Properties predicted by machine learning for known or invented materials:

[ML-r²SCAN + SOC] orthorhombic K2Ag2TiTe4 (C222): r2SCAN band gap with spin-orbit coupling = 0.93 eV